Properties predicted by machine learning for real and hypothetical materials

formula, symmetry, functional, result
Nb₂CS₂/1L SnSe₂ contact, -, ML-r2SCAN+rVV10, unrelaxed work of separation 0.26 J/m²
KLaMgWO6, P21, "ML-HSE06, on the structure from r2SCAN+U", electronic permittivity 3.91